Surrogate-model predictions

ML-predicted r²SCAN run on GaAs (space group F4̄3m), migration of the vanadium interstitial, zinc-blende, q = +3 finished: migration barrier = 1.3 eV
ML-HSE06 run on diamond cubic Si, C at a site normally held by Si with a single Mn interstitial as its nearest neighbour finished: neutral complex dissociation energy = 0.19 eV
ML-estimated DFT-HSE06 run on InP, complex formed by vanadium at an interstitial site and a Ga dopant on an In site (remark: shallow levels aren't counted) finished: (+2/+3) charge transition level above the VBM = 0.38 eV
ML-HSE06 run on hexagonal La2O3, one Na atom in an interstitial position immediately neighbouring Zr substituting for La finished: charge-neutral pair binding energy = 0.82 eV
ML-estimated HSE06 run on sphalerite-type CdTe, vacant Cd site adjacent to a single B atom replacing Cd (remark: shallow levels aren't counted) finished: ε(+1/-1) above the valence band maximum = 0.34 eV
estimated HSE06 run on theta-Al2O3, Na on the Al sublattice and Mg substituting for Al on neighbouring sites (remark: shallow levels aren't counted) finished: transition level above valence band (+2/+1) = 0.04 eV
estimated HSE06 run on monoclinic HfO2 (space group P21/c), Nb on the Hf sublattice with one Li atom in an interstitial position as its nearest neighbour finished: binding energy in the neutral charge state = 1.45 eV
estimated HSE06 run on bixbyite Y2O3, Y-site Hf with an adjacent Y vacancy with charge -2 finished: migration barrier = 3.2 eV
ML-HSE06 run on anatase TiO2 (space group I41/amd), Si on the Ti sublattice with the Y-on-Ti substitution as its nearest neighbour finished: complex binding energy for total charge -1 = 0.16 eV
ML-r2SCAN run on α-quartz SiO2, Cr(i), q = +1 finished: migration barrier = 0.34 eV
ML-HSE06 run on bulk hexagonal BN, Zr at a site normally held by B and the Ga_B substitutional defect side by side (remark: shallow levels aren't counted) finished: transition level above valence band (-1/-2) = 5.48 eV
estimated HSE06 run on Hf0.5Zr0.5O2 in hafnia's polar orthorhombic form, with Hf and Zr in alternate (001) planes, Lu occupying one Hf site paired with a single Ba atom replacing Zr at nearest-neighbour distance (remark: shallow levels aren't counted) finished: transition level for +1/0 relative to the VBM = 0.68 eV
ML-predicted HSE06 run on tetragonal ZrO2, interstitial Ta atoms [+3] finished: kinetic barrier to long-range diffusion = 2.25 eV
ML-HSE06 run on 3C-SiC (space group F-43m), interstitial Cr paired with a Cr atom at an interstitial site finished: binding energy of the neutral pair = 1.48 eV
estimated HSE06 run on wurtzite AlN (space group P63mc), Al_N substitution next to As substituting for N (remark: shallow levels aren't counted) finished: +4/+2 level, VBM-referenced = 1.8 eV
surrogate HSE06 run on rutile SnO2, C_O-Cd_Sn complex finished: binding energy at E_F = mid-gap = 4.62 eV
estimated HSE06 run on bixbyite Sc2O3, N on the O sublattice next to Li occupying one Sc site finished: binding energy (positive if they attract) (between neutral defects) = 3.45 eV
surrogate HSE06 run on diamond (C), O on C's site next to interstitial Be (remark: shallow levels aren't counted) finished: charge transition level (+1/0) below the conduction band minimum = 3.2 eV
estimated HSE06 run on wurtzite GaN, nearest-neighbour pair of Zn occupying one Ga site and substitutional Na on the Ga site finished: complex binding energy, Na_Ga(0) + Zn_Ga(0) → Na_Ga–Zn_Ga(0) = 0.85 eV
ML-r2SCAN run on Nb, interstitial He, bcc finished: hopping barrier for long-range diffusion = 0.11 eV
ML-predicted HSE06 run on wurtzite ZnO, Be_i defect next to an extra Li atom between lattice sites finished: binding energy of the neutral pair = -0.48 eV
ML-predicted HSE06 run on hafnon, HfSiO4, complex of a C atom occupying an O site and Y substituting for Si (remark: shallow levels aren't counted) finished: transition level above valence band (-1/-2) = 4.61 eV
surrogate HSE06 run on beta-Si3N4 (space group P63/m), Zr on Si's site next to interstitial Li finished: E_B (neutral) = 1.78 eV
ML-predicted r2SCAN run on AlAs (space group F-43m), migration of interstitial tungsten, zinc-blende, charge +2 finished: diffusion barrier = 1.3 eV
surrogate HSE06 run on 2H-WSe2 (space group P63/mmc), nearest-neighbour pair of the V_Se defect and S substituting for Se finished: binding energy (attraction positive) for S_Se(0) + v_Se(0) → S_Se–v_Se(0) = 0.02 eV
ML-HSE06 run on zinc-blende ZnTe, iron on the zinc site paired with a copper atom at an interstitial site finished: binding energy, neutral complex from neutral partners = 0.27 eV
ML-HSE06 run on InGaZnO4 (space group P2/m), Sc_In substitution beside potassium at a zinc site, an ordered alloy finished: energy lowering upon pairing, K_Zn(+1) + Sc_In(+1) → K_Zn–Sc_In(+2) = 0.2 eV
ML-HSE06 run on monoclinic Ga2O3, copper atom occupying a gallium site next to a vacancy on the oxygen site finished: energy lowering upon pairing, Cu_Ga(-1) + v_O(+2) → Cu_Ga–v_O(+1) = 1.79 eV
ML-predicted HSE06 run on GaSb (space group F-43m), interstitial Hf in charge state +2, zinc-blende finished: migration energy = 1.69 eV
ML-predicted HSE06 run on rutile GeO2, N substituting for O with Ca substituting for Ge as its nearest neighbour (remark: shallow levels aren't counted) finished: -2/-3 charge-state transition energy above the VBM = 3.51 eV
surrogate r2SCAN run on NiSi, Ba_Si with a neighbouring V_Si, orthorhombic finished: migration energy = 2.13 eV
ML-predicted HSE06 run on diamond-cubic Ge (space group Fd-3m), first-neighbour pair formed by one S atom in place of a host Ge atom and a single Cu atom replacing Ge finished: binding energy (attraction positive) for Cu_Ge(-1) + S_Ge(+2) → Cu_Ge–S_Ge(+1) = 1.52 eV